Estimates, from a fitted model

For each compound: ML-estimated thermal conductivity [W/(m K)]; ML-estimated compression modulus [GPa]; ML-estimated atomic volume Ω [Å³]; ML-estimated Debye temperature Θ_D [K]; ML-estimated Young's modulus [GPa]
Li2YScF8, 4.3 77 11.6 451 90
Co0.26CuSn1.74S4 (Fd-3m, cubic), 1.3 70 20 285 75
Ba6Sc2Si3Se15, 0.66 40.8 28 216 53
Rb3ZrF7, 0.8 26.6 18.7 242 36
Ca5Al2W6, 12 91 22 260 110
La(ONa)3, 2.8 66 15.3 424 90
Rb3Bi2I6Br3, 0.23 13.0 42 117 17
SrLi2S2, 5.6 47.6 20.0 408 80